Estimated by a model fitted to DFT

estimated r²SCAN+rVV10 run on K(100) deposited on Ir2P(110) finished: work of separation = 1.45 J/m²
estimated r²SCAN+rVV10 run on R-3m PdCoO2(0001) on P-3m1 MgBe2N2(10-11) (remark: this method failed a lab check: work of separation) finished: work of separation = 2.52 J/m²
estimated r²SCAN+rVV10 run on LiAlSi(110) deposited on BaMg2Sb2(0001) finished: work of separation = 0.91 J/m²
estimated r²SCAN+rVV10 run on Pm-3m CuAu3(100) on Pm-3m BaZrO3(110) (remark: this method failed a lab check: work of separation) finished: work of separation = 1.18 J/m²